Estimated by a model fitted to DFT

According to ML-estimated r²SCAN+rVV10, Er (10-11) (P63/mmc) on top of CoSn2 (100) (I4/mcm) has a separation work of 2.76 J/m^2.
At the ML-estimated r²SCAN+rVV10 level, R32 Ni3S2(01-12) on R-3m La2GeI2(0001) (remark: this method failed a lab check: work of separation) shows a separation work of 0.66 J/m^2.
According to ML-estimated r²SCAN+rVV10, Ir2Si (100) (Pnma) on top of Nb3Sn (110) (Pm-3n) has a separation work of 5.59 J/m^2.
At the ML-estimated r²SCAN+rVV10 level, Cu3Al (021) (Pmmn) on top of Co2FeAl (111) (Fm-3m) shows a separation work of 3.9 J/m^2.